Surrogate-model predictions (not first-principles results)

SrCd2O3 [C2] by ML-HSE -> predicted E_gap 2.01 eV
rhombohedral MgAl2V3O8 [R-3m] by ML-HSE -> predicted E_gap 1.36 eV
orthorhombic C3H12SbP [Cmm2] by ML-HSE -> predicted E_gap 4.20 eV
K4YNp3Se8 [Cm] by ML-HSE -> predicted E_gap 1.44 eV
cubic Zn8TeSe7 [F-43m] by ML-HSE -> predicted E_gap 2.09 eV
SrScO [Cmcm] by ML-GW (G0W0 from HSE06) -> predicted E_gap 0.16 eV
AgW2O2F9 [P2/c] by ML-HSE -> predicted E_gap 4.52 eV
rhombohedral Mg4ZnS5 [R3m] by ML-HSE -> predicted E_gap 3.81 eV
trigonal CoGa2S4 [P-3m1] by ML-HSE -> predicted E_gap 1.57 eV
BaCa2O3 [P-3m1] by ML-HSE -> predicted E_gap 3.92 eV
triclinic Mg2Al3Zn4ReN4O4 [P-1] by ML-HSE -> predicted E_gap 0.62 eV
orthorhombic AcMoN3 [Pca21] by ML-HSE -> predicted E_gap 1.95 eV
rhombohedral Nb3As(PO4)6 [R3] by ML-HSE -> predicted E_gap 3.25 eV
monoclinic Zn24LuGa23O24P24 [Cm] by ML-HSE -> predicted E_gap 1.55 eV
tetragonal NaEuPd2F8 [I422] by ML-HSE -> predicted E_gap 1.84 eV
In5As3S3 [Pmm2] by ML-DD-r2SCANH with spin-orbit coupling -> predicted E_gap 1.26 eV